Rough figures, taken from calculations and perturbed at random.

For a system consisting of Sn(Hf)-Sn(Hf) in monoclinic HfO2 (P21/c), the approximate r2SCAN meta-GGA lowest calculated energy vs. the NN pair (charge 0, separation 4.54 Å) is 0.13 eV.
The barrier height ΦBn that approximate r²SCAN with HSE06 band edges assigns to a film of NbCr2 on Ge (100) (remark: this method failed its lab check) is about 0.86 eV.
The approximate HSE06 hybrid DFT prediction for the Eb (Fermi level at the host's own trapped electron's level, positive = bound) of Y(Zr)-H(i) in ZrSiO4 (I41/amd) is 0.23 eV.
In approximate r2SCAN meta-GGA, the Eb ((C(O)-Y(Hf))³⁺ from C(O)⁴⁺ + Y(Hf)⁻, positive = bound) associated with C(O)-Y(Hf) in m-HfO2 is about 1.0 eV.
The approximate HSE06 hybrid DFT number for the Eb (neutral pair from neutral constituents, positive = bound) of Na(Mg)-H(i) in MgO is 6.15 eV.
For the energy of segregation to the interface from within In0.5Al0.5As of interfacial Sb occupying As or P lattice sites in the In0.5Al0.5As/InP(001) heterostructure (1.43 x 10^14 cm^-2), approximate HSE06 hybrid DFT yields 0.02 eV.
For a system consisting of LaOCl/MoSi2N4 bilayer (remark: this method failed a lab check: barrier for holes), the approximate r²SCAN+rVV10 with HSE06 band edges valence band offset Ev(MoSi2N4) − Ev(LaOCl) is about 2.39 eV.
The short answer is that the approximate HSE06 hybrid DFT Eb ((La(Zr)-N(O))⁺ from La(Zr)⁻ + N(O)²⁺, positive = bound) for La(Zr)-N(O) in monoclinic ZrO2 (P21/c) is about 0.9 eV.
The short answer is that the approximate HSE06 hybrid DFT segregation energy from bulk Ge for boron substituted for germanium or silicon at the interface of Ge grown on Si(111) (1.95 x 10^14 cm^-2) is about 0.17 eV.
